Calculated results with some random noise added

approximate r2SCAN gives S on O moving with a neighbouring V_O with charge 0 in HfO2 (space group Pca21) (polar orthorhombic) (remark: At the highest saddle the closed shell isn't the lowest electronic state) a migration enthalpy (along [1 0 0]) of 2.37 eV.
approximate r2SCAN gives the +3 state of mobile interstitial Cr in Ga2O3 (β-phase, unpaired electrons: 3) (remark: In r2SCAN a form with the displaced host atom further from the guest, or the host further rearranged, lies up to 0.3 eV below the lowest compact form; By the program's test, r2SCAN's top is a crossing of two electronic states, and not a smooth saddle) an energy barrier for diffusion (excluding formation) (along [0 0 1]) of 1.57 eV.
approximate HSE06 predicts that substitutional In on the Ga sublattice next to a Ga interstitial in wurtzite GaN has a neutral-state association energy of 0.72 eV.
approximate HSE06 predicts that substitutional Ga on the Zr site directly beside La on the Zr sublattice in m-ZrO2 (remark: the host may rearrange around Ga_Zr–La_Zr(0)) has a position of the 0/-2 level above the VBM of 1.64 eV.